Estimates from a network trained on simulations:

ML-r2SCAN+rVV10 with HSE06 band edges predicts that the TiSi(110) (Pnma)/Ca₂Al₂O₅(010) (Ima2) contact (remark: this method failed a lab check) has an n-type Schottky barrier of 1.61 eV.

ML-hybrid DFT (HSE06) predicts that TeB2O6 (C2/c) has an estimated bandgap of 4.63 eV.

ML-hybrid DFT (HSE06) predicts that orthorhombic NbIrS₄ (Pmn2₁) has an estimated bandgap of 0.90 eV.

ML-DFT (r2SCAN) gives a (100)-oriented cubic Ru₃Pt surface (Pm3̄n) an E_vac − EF of 4.92 eV.